Surrogate-model predictions

ZnS in F-43m, Be migration by the vacancy mechanism, zinc-blende, on Zn's site, paired with a vacancy of Zn, charge -2
functional: ML-predicted HSE06
migration barrier: 1.54 eV

Si3N4 in P63/m, interstitial P in the +3 charge state, β-phase
functional: ML-estimated r2SCAN
migration barrier: 0.85 eV

Sc2O3, Bi interstitial in the +5 charge state, bixbyite
functional: ML-r2SCAN
migration energy: 2.46 eV

BeO, Be-site Ge with an adjacent Be vacancy carrying total charge 0, wurtzite
functional: ML-estimated r2SCAN
diffusion barrier: 2.34 eV